Machine-learning estimates for possibly hypothetical materials.

ML-r2SCAN+rVV10 with HSE06 band edges run on SrGeO3 (11-1) (C2/c) with a Co (10-10) (P6_3/mmc) overlayer (remark: this method failed a lab check) finished: Schottky barrier Φn = 0.97 eV
ML-r2SCAN run on V2Hf2C3 (space group C2/m, no. 12), Vac(C)⁰, C-rich finished: formation energy E_f = 2.38 eV
ML-r2SCAN run on Ag3Ta9Te6Se4 (space group C2/m, no. 12) finished: bulk resistivity at room temperature = 178 micro-ohm cm
ML-r2SCAN run on ordered Sn1.5Ge1.5WO6 (space group C2/c, no. 15) (remark: without LO-TO splitting) finished: maximum zone-center phonon frequency (no LO-TO splitting) = 852 1/cm
ML-r2SCAN+rVV10 run on amorphous Si69Al14Zr12B5 oxide (remark: a learned potential made the glass) finished: density (d) = 2.59 g/cc
an ML model of the study of adsorption in HSE06 (starting from r2SCAN's structures) run on Zr6FeSe2 (space group P-62m), (10-10) surface finished: energy of adsorption of H2O from the Heyd–Scuseria–Ernzerhof (HSE06) functional = -1.02 eV
ML-r2SCAN+rVV10 with HSE06 band edges run on I4/mcm CoSn2(101) on Cmce BaSiN2(010) (remark: this method failed a lab check) finished: Schottky barrier Φn = 3.67 eV
ML-r2SCAN with HSE06 band edges run on NbNi3/diamond (110) interface (remark: this method failed a lab check) finished: Schottky barrier Φn = 4.38 eV
ML-r2SCAN run on bcc platinum, dilute Ba solute finished: ΔH_sol (elemental solute reference) = 1.36 eV
ML-r2SCAN+rVV10 run on PrSb3Se6 (space group P2_1/m, no. 11), (10-1) surface plane (remark: 4f levels left out) finished: valence band maximum below the vacuum level = 5.01 eV
ML-r2SCAN run on Ba6Sr4Mn10S25 (space group P4/mmm) finished: compression modulus = 51.9 GPa
ML-r2SCAN+rVV10 run on ReH7C2O5 (space group P-1, no. 2) finished: electron band mass = 14.0 m_0